{"compound": "amorphous Ni61Ta23Zr16", "method": "ML-r2SCAN", "remark": "a learned potential made the glass", "formation energy [eV/atom]": -0.20}
{"compound": "a-Ga₂O₃–SiO₂–ZnO (49.3 mol% Ga₂O₃, 46.3 mol% SiO₂, 4.5 mol% ZnO)", "method": "ML-r²SCAN+rVV10", "remark": "a learned potential made the glass", "formation energy [eV/atom]": -2.29}